Within ML-r²SCAN, BaTeO3 (P21/c) is found to have a F<sub>vib</sub>(600 K) of -116 meV/atom.
CdSe2S (Cmcm) was studied in ML-r2SCAN+rVV10, where its absorptive part of the interband relative permittivity at 1.5 eV equals 7.7.